Ti0.97Zr0.03Sb2 [I4/mcm, tetragonal] is associated with an ML-estimated unit-cell parameter c of 3.398 angstroms.